Estimates for ideal, clean interfaces

With ML-r²SCAN+rVV10, we obtain for the hexagonal ZnS (0001)B/rhombohedral NaLuS2 (0001) interface a work of separation of 0.36 J/m². With ML-r²SCAN+rVV10, we obtain for the fcc Cu (111)/monoclinic CuNbO3 (110) interface (remark: this method failed a lab check: work of separation) a work of separation of 1.1 J/m². With ML-r²SCAN+rVV10, we obtain for the orthorhombic Rb2ZnCl4 (001)/tetragonal AgYTe2 (100) interface a work of separation of 0.34 J/m². Calculations on Sn(100) on O-ended PdCoO2(0001) (delafossite structure) with ML-r²SCAN+rVV10 (remark: this method has passed no lab check, and failed one on pairs that react) yield a work of separation of 2.57 J/m². With ML-r²SCAN+rVV10, we obtain for the rutile-type RuO2 (110)/cubic SrTl (100) interface a work of separation of 3.12 J/m². With ML-r²SCAN+rVV10, we obtain for the antiferroelectric PbZrO3 (100)/cubic Cu3TaSe4 (110) interface a work of separation of 0.55 J/m². Calculations on the Cu3Au-type VIr3 (111)/cubic NbC (100) interface with ML-r²SCAN+rVV10 yield a work of separation of 3.21 J/m². Calculations on the rhombohedral Y2C (10-14)/tetragonal MoSi2 (001) interface with ML-r²SCAN+rVV10 yield a work of separation of 3.11 J/m². Calculations on the tetragonal SrNb4O6 (001)/face-centered cubic Pt (111) interface with ML-r²SCAN+rVV10 yield a work of separation of 2.32 J/m². With ML-r²SCAN+rVV10, we obtain for Pm-3m SrMg(100) on Fm-3m MgS(100) (remark: this method failed a lab check: work of separation) a work of separation of 0.71 J/m². Calculations on Na (110) on top of polar orthorhombic hafnia-type ZrO2 (110) with ML-r²SCAN+rVV10 (remark: this method failed a lab check: a work of adhesion's change between two substrates) yield a work of separation of 0.78 J/m². Calculations on Ce (001) on top of Nb2C (01−11) with ML-r²SCAN+rVV10 (remark: this method has passed no lab check, and failed one on pairs that react) yield a work of separation of 3 J/m².